Estimates, from a fitted model

ML-estimated band gap [eV]:
Y2SO6 (space group C2/c) 6.9
ordered Cs0.5K0.5S2 2.5
GeS0.72Se0.28 1.4
La3W(BrO2)3 3.6
K0.5Ag0.5PrS2 (space group R-3m) 2.2
Ho0.97Gd0.03CrO3 3.3
Tl6Sb2Te4PbS3 0.74
Hg9Lu4S15 2.1
ZnIr2MoO7 1.4
Cs0.8K0.2PO3 7.0
EuCuSO 1.7
Te2SbS2I3 1.3
BaSmCuO3 3.0
TiSe1.7S0.3 0.14
Na0.048Li0.552Sn2As2 0.80
Ag2NiSnSe4 (space group I-4) 0.8
Al0.64C0.0195In0.1105Ga0.23N 4.2
V1.98Cr0.02W2O9 (space group Fdd2) 1.7
P2SeO7 5.6
Bi0.2Sm0.8NbO4 3.9
SbTmS3 1.5
Cs2Sr3(B4O7)4 5.1
GdFe2NdO6 2.0
Mg(InTe2)2 (space group I-4) 1.6
Ta2ZnCu3O9 2.5
Ca2As2Se5 (space group P21) 1.6
BaErAgO3 (space group C2/m) 3.4
Fe3P1.25As0.75O8 2.9
Ge0.94Si0.06C 2.5
La2Cd0.5Hg0.5S4 2.4
SnSr2Se3 1.8
Cs0.74K0.26Cl 8.0